Estimates, from a fitted model

# ML-estimated bulk modulus [GPa]; ML-estimated melting point [kelvin]; ML-estimated energy of formation [eV atom⁻¹]; ML-estimated characteristic Debye temperature [kelvins]; ML-estimated highest phonon frequency [wavenumbers]
AgPrSe2 57 1500 -1.41 212 180
Ca5Ge4 50 1500 -0.66 313 256
Cs3NaO2 22 780 -1.26 138 326
Fe0.16Pd0.84 190 1500 -0.11 300 224
Mn2FeTeO6 160 1500 -1.71 484 720
Sb2Ru2O7 190 1500 -1.34 475 726
AuSe0.9O0.1 34 820 -0.03 130 330
Sc2Pb2O7 180 1700 -2.28 426 713